Machine-learning estimates (not simulated directly):

ML-DFT-r2SCAN run on orthorhombic W2CrScZrMg (No. 26) finished: resistivity ρ at 300 K = 74 uOhm cm
ML-DFT-r2SCAN run on amorphous Fe65Zr14Co21 (remark: a learned potential made the glass; the modulus is about 15% above a fully relaxed glass's) finished: elastic modulus = 135 GPa
ML-r²SCAN with HSE06 band edges run on orthorhombic Y2Se3 (No. 70), F_Se center, under the most favorable growth conditions for the defect (remark: further charges may be stable) finished: energy of defect formation with the Fermi level at the gap centre = 0.38 eV
an ML model of the study of adsorption in HSE06+D4 (starting from r²SCAN's structures) run on hexagonal CuLa2Ge3 (No. 187), (10-14) surface plane finished: N adsorption energy (HSE06+D4) = -0.80 eV